# Machine-learning estimates for known or invented materials (not first-principles results)

melt-quenched amorphous As38Te54S8 (at.%)
functional: ML-r2SCAN+D3
remark: a learned potential made the glass
formation energy: 0.10 eV/atom

MgHf5Ru6 (space group #71)
functional: ML-r²SCAN
plasma frequency: 4.71 eV

amorphous As14Si24Sb10Te48Se4
functional: ML-r2SCAN+D3
remark: a learned potential made the glass
formation energy: 0.02 eV/atom

Zr2TiO6 (space group #136)
functional: ML-HSE06
static permittivity: 72